Within ML-DFT (r2SCAN), orthorhombic C₃GeP(130) in Cmcm, No. 63 is found to have a vacuum work function of 4.68 eV. Within ML-r2SCAN+rVV10, amorphous Si74Ni26 oxide (remark: a learned potential made the glass) is found to have a mass per unit volume of 2.64 g cm⁻³. Within ML-DFT (r2SCAN), tetragonal IrZrP in I4₁md, No. 109 is found to have a modulus of rigidity (G) of 73 GPa. GeO₂ (100) (rutile structure) covered by W (110) was studied in ML-r2SCAN+rVV10 with HSE06 band edges, where its n-type Schottky barrier equals 0.27 eV. Within ML-r2SCAN+rVV10 with HSE06 band edges, Sm₂O₂S (0001)/TiS₃ (001) (remark: 4f levels left out) is found to have a barrier height for holes going from Sm₂O₂S to TiS₃ of 0.16 eV. Within ML-r2SCAN with HSE06's shift, non-crystalline TeO2-La2O3-Al2O3-PbO (19.8 mol% PbO, 13 mol% La2O3 and 10.5 mol% Al2O3, balance TeO2) (remark: a learned potential made the glass; this method failed a lab check) is found to have an estimated Tauc gap of 3.68 eV. monoclinic AgPtLa₃ in C2/m, No. 12 was studied in ML-DFT (r2SCAN), where its bulk elastic modulus equals 44.9 GPa. The (20-21) surface of YAlGa in P6/mmm was studied in ML-DFT (r2SCAN), where its vacuum work function equals 3.83 eV.